Machine-learning estimates, not calculations

Compound	Theory	Remark	Result
tetragonal V8N(110)/monoclinic Ga4GeO8(001) junction	surrogate r2SCAN+rVV10	this method failed a lab check: work of separation	work of separation (WoS) 3.57 J m⁻²
hexagonal MoTe2(0001)/pyrite-type PtAs2(110) junction	surrogate r2SCAN+rVV10	-	work of separation (WoS) 0.37 J m⁻²
F-43m CdSe(110) on P63/mmc CuAlO2(10-10)	surrogate r2SCAN+rVV10	-	work of separation (WoS) 0.32 J m⁻²
monoclinic BiO2(100)/orthorhombic antiperovskite Ba3GeO(010) junction	surrogate r2SCAN+rVV10	-	work of separation (WoS) 2.36 J m⁻²
trigonal Mg3Sb2(0001)/tetragonal GeO2(101) junction	surrogate r2SCAN+rVV10	-	work of separation (WoS) 1.92 J m⁻²
P63/mmc Ti2GaN(0001) on C2/c NdNbO4(22-1)	surrogate r2SCAN+rVV10	this method failed a lab check: work of separation	work of separation (WoS) 2.65 J m⁻²
hexagonal WC(10-10)/rhombohedral CaPdF6(01-12) junction	surrogate r2SCAN+rVV10	this method failed a lab check: work of separation	work of separation (WoS) 0.97 J m⁻²
orthorhombic Ba3P4(010)/orthorhombic CaH2(001) junction	surrogate r2SCAN+rVV10	-	work of separation (WoS) 0.67 J m⁻²
cubic Pd13Te3(111)/chalcopyrite-type CuPN2(100) junction	surrogate r2SCAN+rVV10	this method failed a lab check: work of separation	work of separation (WoS) 2.82 J m⁻²
Fd-3m Si(110) on P42/m PdS(110)	surrogate r2SCAN+rVV10	-	work of separation (WoS) 1.99 J m⁻²
face-centered cubic Au(110)/cubic ZrRh3(100) junction	surrogate r2SCAN+rVV10	-	work of separation (WoS) 3.79 J m⁻²
hexagonal ZnS(10-10) [4H polytype]/orthorhombic BaZnF4(010) junction	surrogate r2SCAN+rVV10	-	work of separation (WoS) 0.48 J m⁻²
tetragonal Co2B(110)/B1 LiF(100) junction	surrogate r2SCAN+rVV10	this method failed a lab check: work of separation	work of separation (WoS) 0.61 J m⁻²
hexagonal Co(10-10)/monoclinic NbSe3(001) junction	surrogate r2SCAN+rVV10	-	work of separation (WoS) 1.86 J m⁻²
C2/m Ti8Se3(20-1) on Fm-3m Cu(111)	surrogate r2SCAN+rVV10	-	work of separation (WoS) 3.56 J m⁻²
trigonal PtSe2(0001)/rhombohedral Sb2Te2Se(0001) junction	surrogate r2SCAN+rVV10	this method failed a lab check: work of separation	work of separation (WoS) 0.31 J m⁻²
cubic YbHg(100)/orthorhombic YGe3(021) junction	surrogate r2SCAN+rVV10	-	work of separation (WoS) 2.32 J m⁻²
orthorhombic Ti9Se2(010)/tetragonal Pt2Si(112) junction	surrogate r2SCAN+rVV10	-	work of separation (WoS) 2.56 J m⁻²
cubic YPt3(100)/cubic CuI(110) junction	surrogate r2SCAN+rVV10	this method failed a lab check: work of separation	work of separation (WoS) 1.54 J m⁻²
Pm-3m PdCu3(100) on P63/mmc Ta4AlC3(0001)	surrogate r2SCAN+rVV10	-	work of separation (WoS) 4.53 J m⁻²
C11b TaNi2(110)/cubic Co2MnGa(110) junction	surrogate r2SCAN+rVV10	-	work of separation (WoS) 4.65 J m⁻²
Pt3Sn(111)–Ni2Si(101) (Co2Si structure) interface	surrogate r2SCAN+rVV10	this method has passed no lab check, and failed one on pairs that react	interfacial cleavage energy 3.36 J m⁻²
cubic perovskite RbCaF3(100)/tetragonal SnO(001) junction	surrogate r2SCAN+rVV10	-	work of separation (WoS) 0.18 J m⁻²
hexagonal NbSe2(0001)/NaCl-type NdS(100) junction	surrogate r2SCAN+rVV10	-	work of separation (WoS) 1.28 J m⁻²